Y2Al5Ga5Ag2Au2 [C2/m] by ML-r²SCAN => negative of the ratio of the real to the imaginary part of the permittivity at 633 nm 0.1
ordered Sr0.5Ca1.5LaNi6Sn3 [P-6m2] by ML-r²SCAN => negative of the ratio of the real to the imaginary part of the permittivity at 633 nm 0.2
LaMg3Cu [P21/m] by ML-r²SCAN => negative of the ratio of the real to the imaginary part of the permittivity at 633 nm 0.7
ScRhAs [Pnma] by ML-r²SCAN => negative of the ratio of the real to the imaginary part of the permittivity at 633 nm 0.0
BaMg6SrZn [P2/m] by ML-r²SCAN => negative of the ratio of the real to the imaginary part of the permittivity at 633 nm 0.9
Fe14Nb4Pb2W5 [P2_1/m] by ML-r²SCAN => negative of the ratio of the real to the imaginary part of the permittivity at 633 nm 0.0
ordered Zn4In2.25Ga0.75 [C2/m] by ML-r²SCAN => negative of the ratio of the real to the imaginary part of the permittivity at 633 nm 1.6
ordered Zr0.5Ti0.5Zn2 [F-43m] by ML-r²SCAN => negative of the ratio of the real to the imaginary part of the permittivity at 633 nm 0.2
CaGa3Ti4 [P6_3/mmc] by ML-r²SCAN => negative of the ratio of the real to the imaginary part of the permittivity at 633 nm 0.0
Al4Ru5Y [P4/mmm] by ML-r²SCAN => negative of the ratio of the real to the imaginary part of the permittivity at 633 nm 0.4
Au2CaNb2 [I4/mmm] by ML-r²SCAN => negative of the ratio of the real to the imaginary part of the permittivity at 633 nm 0.0
Ag2Mg9Pt4 [P-3m1] by ML-r²SCAN => negative of the ratio of the real to the imaginary part of the permittivity at 633 nm 1.2
La12Pt6Si [Im-3] by ML-r²SCAN => negative of the ratio of the real to the imaginary part of the permittivity at 633 nm 0.4
BiCo6Ni4 [P-6m2] by ML-r²SCAN => negative of the ratio of the real to the imaginary part of the permittivity at 633 nm 0.4
Ca8Ni3Si2 [Cmmm] by ML-r²SCAN => negative of the ratio of the real to the imaginary part of the permittivity at 633 nm 0.1
Mn4PdTi5 [P4/mmm] by ML-r²SCAN => negative of the ratio of the real to the imaginary part of the permittivity at 633 nm 0.0
Ca2Rh3ZnMg4 [P-4m2] by ML-r²SCAN => negative of the ratio of the real to the imaginary part of the permittivity at 633 nm 0.6
LaHfMgIn [F-43m] by ML-r²SCAN => negative of the ratio of the real to the imaginary part of the permittivity at 633 nm 0.1
Rh5Zr [Cmmm] by ML-r²SCAN => negative of the ratio of the real to the imaginary part of the permittivity at 633 nm 0.4
Al3Hf4 [C2/m] by ML-r²SCAN => negative of the ratio of the real to the imaginary part of the permittivity at 633 nm 0.0
MgAg3Au2 [Cmmm] by ML-r²SCAN => negative of the ratio of the real to the imaginary part of the permittivity at 633 nm 3.8
Y12SiFe6 [Im-3] by ML-r²SCAN => negative of the ratio of the real to the imaginary part of the permittivity at 633 nm 0.0
InPd8RhSi2 [Pmmm] by ML-r²SCAN => negative of the ratio of the real to the imaginary part of the permittivity at 633 nm 0.3
B3NiW3 [Cmcm] by ML-r²SCAN => negative of the ratio of the real to the imaginary part of the permittivity at 633 nm 0.0
Ag15CaMg4 [P4/mmm] by ML-r²SCAN => negative of the ratio of the real to the imaginary part of the permittivity at 633 nm 5.0
AgCd2Pt9 [P4/mmm] by ML-r²SCAN => negative of the ratio of the real to the imaginary part of the permittivity at 633 nm 0.7
Hf4Si7 [Amm2] by ML-r²SCAN => negative of the ratio of the real to the imaginary part of the permittivity at 633 nm 0.0
AuInPd4 [Cmmm] by ML-r²SCAN => negative of the ratio of the real to the imaginary part of the permittivity at 633 nm 0.5
InPdSc2 [P4/mmm] by ML-r²SCAN => negative of the ratio of the real to the imaginary part of the permittivity at 633 nm 0.1
Co4DyMn [P6_3mc] by ML-r²SCAN => negative of the ratio of the real to the imaginary part of the permittivity at 633 nm 0.2
In3MgPd4PtScSi2 [F-43m] by ML-r²SCAN => negative of the ratio of the real to the imaginary part of the permittivity at 633 nm 0.2
Al4AsCa2Pd3 [P-4m2] by ML-r²SCAN => negative of the ratio of the real to the imaginary part of the permittivity at 633 nm 0.6